Estimates for ideal, clean interfaces

{"compound": "Pm-3m ScPt3(110) on P42/mnm GeO2(101)", "method": "surrogate r2SCAN+rVV10", "remark": "this method failed a lab check: work of separation", "work per unit area to separate the interface into two free surfaces [J/m^2]": 2.35}